Estimated by a model fitted to DFT

Crystal, Method, Remark, Work of separation per unit area [J/m^2]
R-3c LaAlO3(01-12) on Pnma Sb2S3(100), surrogate r2SCAN+rVV10, -, 0.56
Ag3Sn(100) on top of Ni3Sn4(001), surrogate r2SCAN+rVV10, -, 1.63
P4/nmm TaMoN(001) on P63/mmc Hf(10-10), surrogate r2SCAN+rVV10, -, 3.28
CaCN2(11-20) on top of MgCl2(0001), surrogate r2SCAN+rVV10, -, 0.29
SrNb4O6(001) on top of TaB2(10-11), surrogate r2SCAN+rVV10, -, 1.23
P63/mmc Zr(0001) on Fm-3m VH2(110), surrogate r2SCAN+rVV10, -, 3.36
Ni3Se2(10-11) on top of LaCd(110), surrogate r2SCAN+rVV10, -, 1.95
SrPd2(100) on top of HfSiS(001), surrogate r2SCAN+rVV10, -, 1.37
BaAg5(11-21) on top of TaB(010), surrogate r2SCAN+rVV10, -, 2.76
V3B2(201) on top of trigonal SiO2(01-11), surrogate r2SCAN+rVV10, this method failed a lab check: work of separation, 2.37
Ge2Sb2Te5(0001) on top of Si2N2O(010), surrogate r2SCAN+rVV10, -, 0.4
Pmmn RuB2(110) on P4/nmm WO3(001), surrogate r2SCAN+rVV10, this method failed a lab check: work of separation, 1.23
YPt2(100) on top of SiTe2(0001), surrogate r2SCAN+rVV10, -, 2.09
Cr5B3(101) on top of KH(110), surrogate r2SCAN+rVV10, this method failed a lab check: work of separation, 1.34
Nb(110) on top of NaF(100), surrogate r2SCAN+rVV10, this method failed a lab check: work of separation, 0.45
LaGa2(10-11) on top of TaIrTe4(001), surrogate r2SCAN+rVV10, -, 0.76
YMg(111) on top of NaCl(100), surrogate r2SCAN+rVV10, this method failed a lab check: work of separation, 0.44
Fm-3m TaC(100) on I4/m Nb4N5(001), surrogate r2SCAN+rVV10, -, 3.55
Ta(110) on top of BaSiO3(001), surrogate r2SCAN+rVV10, this method failed a lab check: work of separation, 1.22
Dy(0001) on top of RbYS2(0001), surrogate r2SCAN+rVV10, this method failed a lab check: work of separation, 0.65
I41/amd Mo2N(001) on I-4 Cu2ZnGeTe4(001), surrogate r2SCAN+rVV10, this method failed a lab check: work of separation, 2.04
YIr2(100) on top of Mo(100), surrogate r2SCAN+rVV10, -, 4.55
Pb(100) on top of CuBS2(110), surrogate r2SCAN+rVV10, this method failed a lab check: work of separation, 0.51
PtO2(010) on top of Cu2GeSe3(010), surrogate r2SCAN+rVV10, -, 1.33